Surrogate-model predictions

{"formula": "bulk 2H-MoS2", "case": "nearest-neighbour pair of the Zn-on-Mo substitution and interstitial Cl", "xc": "ML-HSE06", "binding energy (positive if they attract) (Zn_Mo(-2) + Cl_i(+1) → Zn_Mo–Cl_i(-1)) [eV]": 1.64}
{"formula": "rutile SnO2", "case": "Ti-on-Sn substitution directly beside one Ta atom in place of a host Sn atom", "xc": "ML-predicted HSE06", "remark": "shallow levels aren't counted", "E_C − ε(+2/+1) [eV]": 2.76}
{"formula": "β-Si3N4", "case": "Mg occupying one Si site and a single Ca atom replacing Si on neighbouring sites", "xc": "surrogate HSE06", "binding energy when E_F lies at the valence band's top [eV]": 1.83}
{"formula": "InGaZnO4", "sg": "P2/m", "case": "La occupying one Zn site and a vacancy left by a missing Ga atom on neighbouring sites, an ordered alloy", "xc": "ML-HSE06", "association energy for La_Zn(+1) + v_Ga(0) → La_Zn–v_Ga(+1) [eV]": 0.93}